Surrogate-model predictions for real and hypothetical materials (not calculations)

ML-r2SCAN run on Y4AsP3S16 (Cc), at 300 K finished: monoisotopic lattice thermal conductivity = 0.65 W/m·K
ML-r2SCAN run on Pd4Sn4Pr2La (P21), neutral La vacancy (V(La)), in the lanthanum-rich limit finished: E_form = 4.04 eV
ML-r2SCAN+rVV10 run on In2Ge3Sb2 (P3) finished: plasma frequency ωp = 1.64 eV
ML-r2SCAN run on Ni4Zn3Y15La4 (Cmmm) finished: plasma frequency ωp = 1.58 eV